Estimated by a model fitted to DFT

formula & theory & remark & work per unit area to separate the interface into two free surfaces [J/m²] \\
\hline
Im-3m V(110) on P6422 TaSi2(10-11) & ML-predicted r2SCAN+rVV10 & - & 4.44 \\
P4/mmm CoPt (100) grown on Fdd2 Sr₃P₄ (010) & ML-predicted r2SCAN+rVV10 & this method failed a lab check: work of separation & 2.64 \\
Pnma BaCl₂ (001) grown on R-3m CaGa₂As₂ (10-14) & ML-predicted r2SCAN+rVV10 & - & 0.53 \\
P-3m1 MgI₂ (01-11) grown on Fm-3m Li₂S (110) & ML-predicted r2SCAN+rVV10 & - & 0.48 \\